crystal	space group	functional	result
InNb3S6	P63/mcm	ML-r2SCAN meta-GGA	spectral position of the reflectivity minimum 614 nm
tetragonal AgMg2PtIn	I4mm, No. 107	ML-r2SCAN meta-GGA	minimum plasma frequency 6.3 eV